Throughout this document, values are a machine-learned model's estimates of what the named functional would produce, not calculations or measurements. Some random noise has been added.

Note on Li occupying one Y site paired with a vacancy left by a missing O atom at nearest-neighbour distance in bixbyite Y2O3: neutral-pair binding energy with ML-predicted HSE06 is 7.0 eV.
In ML-predicted r2SCAN, the relaxed work of separation associated with an interface holding 9.2 atoms/nm² of Cl between Cr(110) and baddeleyite-type HfO2(-111) (remark: not checked against measurements) is 0.04 J/m2.
The work of separation (relaxed separated slabs minus the joined interface, per unit area, with the impurity on its preferred side) for V(110) in contact with La2SiO5(-101) (X1 oxyorthosilicate structure) across an interface containing Cr impurities at 4.1e14 cm⁻² (remark: not checked against measurements), according to ML-predicted r2SCAN, is about 0.7 J/m2.
The ML-predicted HSE06 pair stabilization energy (energy saved by combining two neutral defects into a neutral complex) for substitutional F on the O site paired with substitutional P on the Y site at nearest-neighbour distance in Y2O3 (Ia-3) is about 1.5 eV.
Next is the NiAl(110)/VSi-ended V3Si(001) (A15 structure) stack with 0.21 ML of N between the layers (remark: this method has passed no lab check, and failed one on pairs that react), where ML-predicted r2SCAN+rVV10 puts the work of separation after relaxation at 3.2 J/m².
ML-predicted HSE06 predicts the binding energy (separated minus paired, all defects neutral) for the nearest-neighbour configuration of the Pd_In substitutional defect and the Sc_i defect in zinc-blende InP to be about 1.9 eV.
Result for B on the Si sublattice at the interface that Si(110) forms with Zr3Au (remark: an idealized interface), ML-predicted r2SCAN level, bulk-to-interface segregation energy: -1.0 eV.
The ML-predicted HSE06 result for the neutral-pair binding energy of CaF2 containing a single In atom replacing Ca and a single Te atom replacing F as nearest neighbours is 5.5 eV.
We consider the vacancy-centred B3SnV cluster in Ge, for which the ML-predicted HSE06 total binding energy (fully separated minus clustered, neutral charge states throughout) is about 0.7 eV.
The table lists the ML-predicted r2SCAN interfacial dopant segregation energy for the amorphous Zr0.9Al0.1O1.95/Si(001) heterointerface hosting Sb at a site normally held by Si (remark: an idealized interface; a learned potential made the glass) as -0.4 eV.
With ML-predicted r2SCAN, the dopant segregation energy for one Ru atom in an interstitial position in the interfacial region of VSi2 (CrSi2 type)/Ge(110) (remark: an idealized interface) is -3.0 eV.
For the neutral binding energy (referenced to the two isolated neutral defects, positive if pairing is favoured) of P on the N sublattice next to Cr at a site normally held by B in bulk hexagonal BN, ML-predicted HSE06 yields 1.78 eV.
ML-predicted r2SCAN+rVV10 predicts the interfacial work of separation (both surfaces relaxed, impurity retained by the one that binds it more strongly) for the Au(111)/orthorhombic perovskite-type LaScO3(001) interface with B at an areal density of 7.2 nm^-2 (remark: this method failed a lab check: a work of adhesion's change between two substrates) to be about 1.6 J/m².
The table lists the ML-predicted r2SCAN relaxed work of adhesion for Ru(0001) on BaO-ended cubic perovskite-type BaZrO3(001) with 12.3 atoms of H per square nanometre between them (remark: not checked against measurements) as about 0.72 J/m².
